Estimates, from a fitted model

# ML-estimated band gap [electron volts]
MgCd3Se3.8S0.2 | 2.29
Cs5Cu3I9Cl2 | 1.95
As0.3BaMn2Sb1.7 | 0.44
CuSnTe2 | 0.58
Be2Nb4O11 | 3.36
Zr2Bi2Se7 | 0.67
Rb2TlCl5 | 3.18
NiH4Ta2O8 | 3.63